Estimates for ideal, clean interfaces

crystal & theory & remark & interfacial work of separation [J/m²] \\
\hline
Mo(110)/Al-terminated Nb$_2$AlC(0001) (211 MAX structure) & ML-estimated r2SCAN+rVV10 & this method has passed no lab check, and failed one on pairs that react & 4.36 \\
Ni(111)/ReB$_2$(10$\bar{1}$0) (rhenium diboride structure) & ML-estimated r2SCAN+rVV10 & this method has passed no lab check, and failed one on pairs that react & 4.78 \\
PaAs(100)/VRh$_3$(110) stack & ML-estimated r2SCAN+rVV10 & - & 3.99 \\
Ga(010)/LiCl(110) (rock salt structure) & ML-estimated r2SCAN+rVV10 & this method failed a lab check: a work of adhesion's change between two substrates & 0.29 \\